At the ML-r2SCAN+rVV10 level, lutetium oxybromide (LuOBr) (P4/nmm) (at 300 K) shows a lattice thermal conductivity at a grain size of 100 nm of 4.4 W/mK.
At the ML-DFT (r2SCAN) level, K5Ho4Ge4O16F (I-4) (at 300 K) shows a lattice thermal conductivity at a grain size of 100 nm of 1.75 W/mK.
At the ML-DFT (r2SCAN) level, CaSnB2Se6 (Cmce) (at 300 K) shows a lattice thermal conductivity at a grain size of 100 nm of 0.92 W/mK.
At the ML-DFT (r2SCAN) level, Nd3UO6Br3 (P1) (at 300 K) shows a lattice thermal conductivity at a grain size of 100 nm of 1.13 W/mK.
According to ML-DFT (r2SCAN), PtPSb (Pbca) (at 300 K) has a lattice thermal conductivity at a grain size of 100 nm of 9.7 W/mK.
At the ML-DFT (r2SCAN) level, Na3In2CrO6 (P21/c) (at 300 K) shows a lattice thermal conductivity at a grain size of 100 nm of 4.7 W/mK.
At the ML-DFT (r2SCAN) level, Ca2AlTaO6 (Fm-3m) (at 300 K) shows a lattice thermal conductivity at a grain size of 100 nm of 4.5 W/mK.
According to ML-r2SCAN+rVV10, Cs7AsTe2 (P21/m) (at 300 K) has a lattice thermal conductivity at a grain size of 100 nm of 0.330 W/mK.
According to ML-DFT (r2SCAN), Bi4As8O17 (P-1) (at 300 K) has a lattice thermal conductivity at a grain size of 100 nm of 0.77 W/mK.
At the ML-DFT (r2SCAN) level, Mg3SbN (Pm-3m) (at 300 K) shows a lattice thermal conductivity at a grain size of 100 nm of 6.0 W/mK.
According to ML-DFT (r2SCAN), Ca10(SbO4)6Se (P-3) (at 300 K) has a lattice thermal conductivity at a grain size of 100 nm of 1.59 W/mK.
At the ML-DFT (r2SCAN) level, Bi6TeO12 (P21) (at 300 K) shows a lattice thermal conductivity at a grain size of 100 nm of 1.14 W/mK.
According to ML-DFT (r2SCAN), Ba4MnGa2S6F4 (Cmce) (at 300 K) has a lattice thermal conductivity at a grain size of 100 nm of 1.18 W/mK.
According to ML-DFT (r2SCAN), Mg2TePd3O10 (C2) (at 300 K) has a lattice thermal conductivity at a grain size of 100 nm of 7.9 W/mK.
According to ML-DFT (r2SCAN), Ba2HgIrS2O4 (Fm-3m) (at 300 K) has a lattice thermal conductivity at a grain size of 100 nm of 1.22 W/mK.
According to ML-DFT (r2SCAN), NaGd3AlP3Se5 (C2/c) (at 300 K) has a lattice thermal conductivity at a grain size of 100 nm of 1.09 W/mK.